Surrogate-model predictions

formula; functional; remark; result
Ti2GaC (0001)/Cu2ZnGeSe4 (101) interface; ML-estimated r2SCAN+rVV10; this method failed a lab check: work of separation; work of interfacial separation 3.51 J m⁻²
PtCoO2 (0001)/Pd3Sn (111) interface; ML-estimated r2SCAN+rVV10; -; work of interfacial separation 4.66 J m⁻²
Ti (0001) on ZrN (001) (rock salt structure); ML-estimated r2SCAN+rVV10; this method has passed no lab check, and failed one on pairs that react; work of separation (WoS) 3.43 J m⁻²
Ni2In3 (10-10)/MgTiO3 (0001) interface; ML-estimated r2SCAN+rVV10; this method failed a lab check: work of separation; work of interfacial separation 1.15 J m⁻²
Cu (001) on BN (110) (zinc blende structure); ML-estimated r2SCAN+rVV10; this method failed its lab check; work of separation (WoS) 1.39 J m⁻²
Sc2O2S (0001)/NbBO4 (100) interface; ML-estimated r2SCAN+rVV10; -; work of interfacial separation 1.23 J m⁻²
CaAg (111)/Ir2P (100) interface; ML-estimated r2SCAN+rVV10; -; work of interfacial separation 3.19 J m⁻²
Ce (001) on Ti2N (110) (anti-rutile structure); ML-estimated r2SCAN+rVV10; this method has passed no lab check, and failed one on pairs that react; work of separation (WoS) 2.8 J m⁻²
Pm-3m TbHg(100) on P-6m2 MoC(10-11); ML-estimated r2SCAN+rVV10; -; work of interfacial separation 3.63 J m⁻²
hexagonal ZnS (10-10)/Bi2OS2 (001) interface; ML-estimated r2SCAN+rVV10; -; work of interfacial separation 0.51 J m⁻²
LaZn (110)/cubic GaN (110) interface; ML-estimated r2SCAN+rVV10; this method failed a lab check: work of separation; work of interfacial separation 2.21 J m⁻²
NbB (001)/ZnF2 (100) interface; ML-estimated r2SCAN+rVV10; this method failed a lab check: work of separation; work of interfacial separation 1.84 J m⁻²